# Output of a DFT surrogate for possibly hypothetical materials (not first-principles results)

Calculations on rhombohedral HgMoF6 (mercury molybdenum fluoride) (space group R-3) with ML-r²SCAN and HSE06 yield a high-frequency polarizability α∞ of 10 Å³ per formula unit.